P21/m Ta2Se3(10-1) on Ama2 Sr2GeSe4(100), fit 2 by ML-r2SCAN+rVV10 with HSE06 band edges (remark: this method failed a lab check) → Ec − EF at the interface 1.48 eV
I41/amd Sn (110)/P21/m Zn3Mo2O9 (001) stack by ML-r2SCAN+rVV10 with HSE06 band edges (remark: this method failed a lab check) → Ec − EF at the interface 1.42 eV
Pm-3m TmMg (100)/I-42d MgSiAs2 (101) stack by ML-r2SCAN+rVV10 with HSE06 band edges (remark: this method failed a lab check; 4f levels left out) → Ec − EF at the interface 0.42 eV
Fm-3m Al (111)/P-3m1 SnS2 (0001) stack by ML-r2SCAN+rVV10 with HSE06 band edges (remark: this method failed a lab check) → Ec − EF at the interface 0.71 eV
I41/amd YSi2 (001)/R-3 Ba2BiSbO6 (10-11) stack by ML-r2SCAN+rVV10 with HSE06 band edges (remark: this method failed a lab check) → Ec − EF at the interface 1.04 eV
P63/mmc Co (0001)/Fm-3m KCl (100) stack by ML-r2SCAN+rVV10 with HSE06 band edges (remark: this method failed a lab check) → Ec − EF at the interface 2.48 eV
Fm-3m Al (110)/F-43m InSb (100) stack by ML-r2SCAN+rVV10 with HSE06 band edges (remark: this method failed a lab check) → Ec − EF at the interface -0.01 eV
Pnma Ru4Si3(001) on P-3m1 Ba5Ta4O15(0001) by ML-r2SCAN+rVV10 with HSE06 band edges (remark: this method failed a lab check) → Ec − EF at the interface 0.55 eV
Cmcm LaRh(001) on Pnma Sn2S3(001) by ML-r2SCAN+rVV10 with HSE06 band edges (remark: this method failed a lab check) → Ec − EF at the interface 0.40 eV
R-3m As (0001)/I4/mmm Bi2O2Se (101) stack by ML-r2SCAN+rVV10 with HSE06 band edges (remark: this method failed a lab check) → Ec − EF at the interface 0.22 eV
Fm-3m Ag (111)/P63/mmc Al5C3N (0001) stack by ML-r2SCAN+rVV10 with HSE06 band edges (remark: this method failed a lab check) → Ec − EF at the interface 0.79 eV
Cmcm ZrTe5(010) on F-43m ZnS(111)B, fit 3 by ML-r2SCAN+rVV10 with HSE06 band edges (remark: this method failed a lab check) → Ec − EF at the interface 2.45 eV
P21/m MoTe2 (001)/Pbam Bi2Al4O9 (010) stack by ML-r2SCAN+rVV10 with HSE06 band edges (remark: this method failed a lab check) → Ec − EF at the interface 2.11 eV
P-62m Pd2Si(10-10) on Cmc21 BaMgF4(010) by ML-r2SCAN+rVV10 with HSE06 band edges (remark: this method failed a lab check) → Ec − EF at the interface 3.27 eV
Fm-3m ScS (100)/Ima2 Ba2In2O5 (100) stack by ML-r2SCAN+rVV10 with HSE06 band edges (remark: this method failed a lab check) → Ec − EF at the interface 0.13 eV
P6/mmm VB2 (10-11)/Fm-3m BaSe (100) stack by ML-r2SCAN+rVV10 with HSE06 band edges (remark: this method failed a lab check) → Ec − EF at the interface 0.73 eV
Pm-3m NdHg (100)/P21/c Sr2B2O5 (001) stack by ML-r2SCAN+rVV10 with HSE06 band edges (remark: this method failed a lab check; 4f levels left out) → Ec − EF at the interface 0.77 eV
I4/m Hf5Te4(100) on Pmc21 AlGaN2(010) [wurtzite (10-10)] by ML-r2SCAN+rVV10 with HSE06 band edges (remark: this method failed a lab check) → Ec − EF at the interface 1.73 eV
Pnma PdGe (101)/Fm-3m K2S (111) stack by ML-r2SCAN+rVV10 with HSE06 band edges (remark: this method failed a lab check) → Ec − EF at the interface 1.42 eV
P6322 Ni3N (0001)/P63/mmc GaS (0001) stack by ML-r2SCAN+rVV10 with HSE06 band edges (remark: this method failed a lab check) → Ec − EF at the interface 0.73 eV
I4/mcm Mo2B (101)/R-3m RbErS2 (10-14) stack by ML-r2SCAN+rVV10 with HSE06 band edges (remark: this method failed a lab check; 4f levels left out) → Ec − EF at the interface 0.65 eV
Fm-3m Au(111) on Fm-3m SrO(100), fit 2 by ML-r2SCAN+rVV10 with HSE06 band edges (remark: this method failed a lab check) → Ec − EF at the interface 3.23 eV
P-6m2 ZrTe (10-10)/P63/mmc AgCoO2 (10-10) stack by ML-r2SCAN+rVV10 with HSE06 band edges (remark: this method failed a lab check) → Ec − EF at the interface 1.12 eV
P63/mmc Tm (10-11)/Pm-3m SrTiO3 (100) stack by ML-r2SCAN+rVV10 with HSE06 band edges (remark: this method failed a lab check; 4f levels left out) → Ec − EF at the interface 0.05 eV